formula & space group & system & theory & remark & result \\
\hline
ZnEuTaI6 & P42nm & - & ML-r²SCAN & - & K$_0$ 14 GPa \\
NiMn2N2 & P6/m & - & ML-r²SCAN & - & E$_f$ -0.3 eV atom⁻¹ \\
As2 Co1 Zr6 & P-62m & - & ML-r²SCAN & - & G 72 GPa \\
h-BN monolayer supported on Sn(101) & - & - & ML-r2SCAN+rVV10 with HSE06 band edges & this method failed a lab check & electron Schottky barrier 2.8 eV \\
Hg0.625Mg0.375S0.8125Se0.1875/MgS on InP(001) & - & - & ML-HSE06+SOC & this method failed a lab check & CBM of MgS relative to Hg$_{0.625}$Mg$_{0.375}$S$_{0.8125}$Se$_{0.1875}$ 1.7 eV \\
Al$_3$Ti on top of a-SiO$_2$ & - & - & ML-r²SCAN & a learned potential made the glass; this method failed a lab check & effective work function 4.0 eV \\
amorphous Zr61Ta23Bi16 oxide & - & - & ML-r2SCAN with HSE06's shift & a learned potential made the glass; this method failed a lab check & estimated optical gap E$_{opt}$ from Tauc extrapolation 4.4 eV \\
dysprosium orthogallate (DyGaO$_3$) & P-3m1 & substitutional Br on the O site (BrO) & ML-r2SCAN with HSE06 band edges & further charges may be stable; 4f levels left out & charge-state transition level (0/+1) referenced to the VBM 5.0 eV \\
crystalline HfNbC$_2$ on top of a-Al$_2$O$_3$ & - & - & ML-r²SCAN & a learned potential made the glass & unrelaxed work of separation 1.4 J m⁻² \\
HfSi15H64 & R-3 & - & ML-HSE06 & - & estimated E$_{gap}$ 5.8 eV \\
C2 Ga2 Mo1 V3 & Pbam & - & ML-r²SCAN & - & electron-phonon resistivity at 300 K 43 μΩ-cm \\
(710) Ag2 Cu1 Rb1 Te2 surface & C2/m & - & ML-RPBE & - & E$_{ads}$(N) from RPBE 2.6 eV \\